Machine-learned estimates follow: all values approximate what the named method would give, and none is a calculation or measurement. Some random noise has been added.

Within the surrogate r2SCAN+rVV10 approximation, the separation energy per unit area (after relaxation, impurity kept on the side that minimizes the energy) for V(110) on spinel-type MgAl2O4(001) with 3.1 atoms/nm² of Mg trapped beneath the film (remark: this method failed a lab check: a work of adhesion's change between two substrates) takes the value 1.0 J/m2.
The surrogate r2SCAN+rVV10 number for the separation energy per unit area (after relaxation, impurity kept on the side that minimizes the energy) of the Sn(100)-on-rock salt-type TaN(001) interface carrying 7.3 F atoms per square nanometre (remark: this method has passed no lab check, and failed one on pairs that react) is 0.7 J/m².
Applied to an interface holding 5.1 S atoms per square nanometre between Ir(111) and anti-CdI2-type Ta2C(0001) (remark: not checked against measurements), surrogate r2SCAN gives the relaxed adhesion energy (work per area to split the interface, minimized over which surface keeps the impurity) as 1.3 J/m2.
Note that the surrogate r2SCAN+rVV10 relaxed adhesion energy (work per area to split the interface, minimized over which surface keeps the impurity) for Ru(0001) in contact with BaSO4(100) (baryte structure) across an interface containing F at 10.4 atoms per nm² (remark: this method failed a lab check: a work of adhesion's change between two substrates) is 1.0 J/m2.
With exchange and correlation described by surrogate r2SCAN, the relaxed interfacial work of separation for K(110) deposited over Si at 4.1 atoms per nm² on molybdenum disilicide-type WSi2(001) (remark: not checked against measurements) is 0.9 J/m2.
Within surrogate r2SCAN, the interfacial work of separation for Ag(001) bonded to delafossite-type PdCoO2(01-12) with 3.5 F atoms per square nanometre in between (remark: not checked against measurements) comes to 1.0 J/m².
The table lists the surrogate r2SCAN+rVV10 relaxed adhesion energy (work per area to split the interface, minimized over which surface keeps the impurity) for Ag(001) on quartz-type SiO2(0001) with 9.7 atoms of Mn per square nanometre where the two meet (remark: this method failed a lab check: a work of adhesion's change between two substrates) as about 0.3 J/m².
Next is the Ru(0001)-on-fluorite-type SrF2(111) interface carrying 2/3 ML of F (remark: not checked against measurements), where surrogate r2SCAN puts the relaxed work of separation at 0.57 J/m2.
In the surrogate r2SCAN description of VN(001) (rock salt structure) covered first with C at 6.6 atoms per nm² and then with Al(001) (remark: not checked against measurements), the work of separation (relaxed, with the impurity staying on whichever surface gives the lower energy) is 0.51 J/m2.
For a system consisting of the interface between Rh(111) and lithium niobate-type LiTaO3(10-10) containing F at a dose of 2.8e14 cm^-2 (remark: not checked against measurements), the surrogate r2SCAN work of separation after relaxation is 0.8 J/m2.
With surrogate r2SCAN+rVV10, the interfacial work of separation for the Pt(111)/CaF2(111) (fluorite structure) interface with a sheet density of 9.0e14 P atoms per cm² (remark: this method failed a lab check: a work of adhesion's change between two substrates) is about 0.3 J/m2.
The surrogate r2SCAN+rVV10 number for the interfacial work of separation (both surfaces relaxed, impurity retained by the one that binds it more strongly) of a film of Pb(001) on Si-ended A15-type Mo3Si(110) with 6.0 atoms/nm² of S at the interface (remark: this method has passed no lab check, and failed one on pairs that react) is 0.5 J/m².
Turning to an interface holding 3.6 atoms/nm² of F between Pt(111) and B-ended aluminium diboride-type TiB2(0001) (remark: not checked against measurements), the surrogate r2SCAN relaxed work of adhesion amounts to about 1.11 J/m².
According to surrogate r2SCAN+rVV10, the relaxed separation energy per unit area for the Cu(111)/B-ended aluminium diboride-type MgB2(10-14) interface after the addition of Cl at 11.7 atoms per nm² (remark: this method has passed no lab check, and failed one on pairs that react) equals 0.4 J/m².
Within the surrogate r2SCAN approximation, the relaxed work of separation (impurity left on the energetically preferred surface) for the Ba(110)/CuAl2-type Ta2Si(112) boundary decorated with an amount of B equivalent to 1.38 ML (remark: not checked against measurements) takes the value 2.0 J/m2.
We report the surrogate r2SCAN film-substrate work of separation (including relaxation, with the impurity remaining on the surface where it is more stable) for the Pt3Sn(111)/TiC(001) (rock salt structure) interface after the addition of 9.3 atoms/nm² of O (remark: not checked against measurements) as 0.1 J/m².
